Estimated by a model fitted to DFT

With ML-estimated HSE, we obtain for interstitial bromine (Brᵢ) diffusion in bulk 2H-tungsten diselenide (singly positive) a migration barrier of 0.98 eV. With ML-predicted r²SCAN, we obtain for vacancy-mediated lanthanum diffusion on the scandium sublattice in bixbyite scandium oxide (triply negative) a migration barrier of 2.97 eV. Calculations on interstitial molybdenum (Moᵢ) diffusion in zinc-blende cadmium telluride (triply positive) with ML-r²SCAN yield a migration barrier of 1.15 eV. With ML-predicted r²SCAN, we obtain for interstitial indium (Inᵢ) diffusion in bulk 2H-tungsten disulfide (singly positive) a migration barrier of 1.32 eV. Calculations on Ti migration by the vacancy mechanism in BeO (space group P63mc) (wurtzite, on Be's site, paired with a vacancy of Be, charge 0) with estimated r²SCAN yield a migration barrier of 2.4 eV. Calculations on C migration by the vacancy mechanism in GaAs (space group F-43m) (zinc-blende, on As's site, paired with a vacancy of As, charge +2) with ML-HSE yield a migration barrier of 2.33 eV. Calculations on interstitial bismuth (Biᵢ) diffusion in tetragonal zirconia (singly negative) with ML-predicted r²SCAN yield a migration barrier of 1.14 eV. Calculations on Cu migration by the interstitial mechanism in MoS2 (space group P63/mmc) (bulk 2H, charge +2) with surrogate r²SCAN yield a migration barrier of 0.59 eV.